{"formula": "TiV2Al4", "sg": "Cm", "xc": "ML-r²SCAN", "unscreened plasma frequency [eV]": 1.8}
{"formula": "Ca2Zn2CoNi5", "sg": "C2/m", "xc": "ML-r²SCAN", "unscreened plasma frequency [eV]": 3.1}
{"formula": "orthorhombic Sr2AgZn2", "sg": "Amm2", "xc": "ML-r²SCAN", "unscreened plasma frequency [eV]": 4.2}
{"formula": "tetragonal ZrNi4B4", "sg": "P4mm", "xc": "ML-r²SCAN", "unscreened plasma frequency [eV]": 4.0}